{"compound": "tetragonal KSnI3", "space_group": "P4/mbm, No. 127", "system": "(100) facet, from the bulk band edges", "method": "ML-r2SCAN+rVV10", "IP [eV]": 4.79}
{"compound": "orthorhombic Ba(SSeN)F", "space_group": "Pnma, No. 62", "system": "(010) facet, from the bulk band edges", "method": "ML-r2SCAN+rVV10", "IP [eV]": 5.50}
{"compound": "monoclinic Sr4GaNbO8", "space_group": "P2_1/c, No. 14", "system": "(100) facet, from the bulk band edges", "method": "ML-r²SCAN", "IP [eV]": 4.18}
{"compound": "monoclinic Ta6PCl17", "space_group": "C2, No. 5", "system": "(100) facet, from the bulk band edges", "method": "ML-r2SCAN+U+rVV10", "IP [eV]": 5.81}
{"compound": "triclinic Sc2NF3", "space_group": "P-1, No. 2", "system": "(101) facet, from the bulk band edges", "method": "ML-HSE", "IP [eV]": 6.25}
{"compound": "tetragonal Ba2BeMoO6", "space_group": "I4/m, No. 87", "system": "(310) facet, from the bulk band edges", "method": "ML-HSE", "IP [eV]": 6.74}
{"compound": "monoclinic TcH11C5N2F8", "space_group": "Cm, No. 8", "system": "(010) facet, from the bulk band edges", "method": "ML-HSE", "IP [eV]": 7.02}
{"compound": "monoclinic BiAlS3", "space_group": "P2_1/m, No. 11", "system": "(011) facet, from the bulk band edges", "method": "ML-r2SCAN+rVV10", "IP [eV]": 6.17}
{"compound": "trigonal V3Ga4SiS12", "space_group": "P-31m, No. 162", "system": "(10-10) facet, from the bulk band edges", "method": "ML-r²SCAN", "IP [eV]": 5.48}
{"compound": "cubic Y6Ti17O43", "space_group": "F-43m, No. 216", "system": "(110) facet, from the bulk band edges", "method": "ML-r²SCAN", "IP [eV]": 6.70}
{"compound": "rhombohedral AgAlO3", "space_group": "R-3, No. 148", "system": "(20-25) facet, from the bulk band edges", "method": "ML-r²SCAN", "IP [eV]": 6.84}
{"compound": "tetragonal PdRe2O8", "space_group": "P-4, No. 81", "system": "(103) facet, from the bulk band edges", "method": "ML-HSE", "IP [eV]": 8.70}